Task: estimate the ML-DFT (r2SCAN) result for orthorhombic Sr2ZnHfO5 [Cmc21, No. 36].
Answer: piezoelectric coefficient d_33 maximized over crystal orientation 15.2 pC/N

Task: estimate the ML-hybrid DFT (HSE06) result for vanadium substituting for zinc in monoclinic La2ZnTiO6 [P21/c, No. 14] (remark: further charges may be stable).
Answer: donor ionization energy (1+/0) 1.41 eV